Q: What does ML-r2SCAN+rVV10 give for iridium(001) deposited on B-terminated aluminum diboride (101̄4) (remark: this method failed a lab check)?
A: The ideal work of separation is 4.82 J m⁻².

Task: estimate the ML-r2SCAN result for CuS2 on BAs(001).
Answer: interface energy per unit area -0.01 J m⁻²

Q: What does ML-r2SCAN give for Mg₂HfZn₃ [#123]?
A: The bulk elastic modulus is 75 GPa.

Q: What does ML-HSE06 give for Cs₂AgSb [#63]?
A: The clamped-ion dielectric permittivity ε(∞) is 6.18.

Task: estimate the ML-r2SCAN result for La₁₂ScAl₃ [#164].
Answer: formation energy from the elements -0.14 eV/atom

Task: estimate the ML-r2SCAN+rVV10 with HSE06 band edges result for I4/mmm Ca4Sb2O(001) on Pnma GeSe(001).
Answer: valence band offset E_v(Ca₄Sb₂O) − E_v(GeSe) 0.43 eV

Q: What does ML-r2SCAN give for SrCdF₄(112) [#88]?
A: The surface formation energy is 0.55 J m⁻².

Q: What does ML-r2SCAN+rVV10 give for niobium phosphide (001) on top of Zn₂PN₃(100) (remark: this method failed a lab check)?
A: The ideal work of separation is 2.64 J m⁻².